Estimated by a model fitted to DFT

Q: What does estimated r2SCAN+rVV10 give for Pm$\bar{3}$m ErMg (110) on top of Fd$\bar{3}$m LiZn (110)?
A: The W$_{sep}$ is 1.92 J/m².

Q: What does estimated r2SCAN+rVV10 give for P6/mmm LaCu$_2$ (10$\bar{1}$1) on top of P$\bar{1}$ HfZrO$_4$ (101) [baddeleyite (-101)] (remark: this method failed a lab check: work of separation)?
A: The W$_{sep}$ is 1.74 J/m².

Q: What does estimated r2SCAN+rVV10 give for I4/mcm CuAl$_2$ (211) on top of Fm$\bar{3}$m LaSe (100)?
A: The W$_{sep}$ is 1.49 J/m².

Q: What does estimated r2SCAN+rVV10 give for R$\bar{3}$m NiCl$_2$ (0001) on top of Fm$\bar{3}$m RbI (100)?
A: The W$_{sep}$ is 0.21 J/m².

Task: estimate the estimated r2SCAN+rVV10 result for P63/mmc Ti2GaN(0001) on P-6m2 LiPd(0001).
Answer: W$_{sep}$ 4.45 J/m²

Q: What does estimated r2SCAN+rVV10 give for Fm-3m YSe(100) on Fdd2 Y3Ge5(010)?
A: The W$_{sep}$ is 1.2 J/m².

Task: estimate the estimated r2SCAN+rVV10 result for I4/mmm TiGa$_3$ (112) on top of Pnma NiSi (001).
Answer: W$_{sep}$ 2.74 J/m²

Task: estimate the estimated r2SCAN+rVV10 result for P6$_3$/mmc Ti (10$\bar{1}$1) on top of P6$_3$mc BeO (10$\bar{1}$0) (remark: this method failed a lab check: work of separation).
Answer: W$_{sep}$ 1.62 J/m²

Task: estimate the estimated r2SCAN+rVV10 result for P6$_3$/mmc CuS (0001) on top of P$\bar{3}$m1 Sc$_2$C (01$\bar{1}$1).
Answer: W$_{sep}$ 3.44 J/m²

Task: estimate the estimated r2SCAN+rVV10 result for P$\bar{3}$m1 Ti$_2$O (0001) on top of Pmn2$_1$ AgCu$_2$PS$_4$ (110) (remark: this method failed a lab check: work of separation).
Answer: W$_{sep}$ 3.22 J/m²

Q: What does estimated r2SCAN+rVV10 give for P$\bar{6}$m2 NbN (10$\bar{1}$2) on top of Pnma Mg$_2$SiO$_4$ (100) (remark: this method failed a lab check: work of separation)?
A: The W$_{sep}$ is 1.9 J/m².

Task: estimate the estimated r2SCAN+rVV10 result for TiN (001) on a Sc$_2$Si$_2$O$_7$ (110) (thortveitite structure) substrate (remark: this method failed a lab check: a work of adhesion's change between two substrates).
Answer: W$_{sep}$ 0.94 J/m²

Q: What does estimated r2SCAN+rVV10 give for Fm-3m Au(110) on Pmn21 Cu2CdGeS4(010) (remark: this method failed a lab check: work of separation)?
A: The W$_{sep}$ is 0.95 J/m².

Q: What does estimated r2SCAN+rVV10 give for Cmcm YSi (010) on top of P4$_2$/mnm Ti$_2$N (210)?
A: The W$_{sep}$ is 2.4 J/m².

Task: estimate the estimated r2SCAN+rVV10 result for Pnnm Pd2B(010) on P6/mmm YSi2(10-11).
Answer: W$_{sep}$ 2.34 J/m²

Task: estimate the estimated r2SCAN+rVV10 result for P4/nmm SrTiN$_2$ (001) on top of I$\bar{4}$2d CuInS$_2$ (101).
Answer: W$_{sep}$ 0.68 J/m²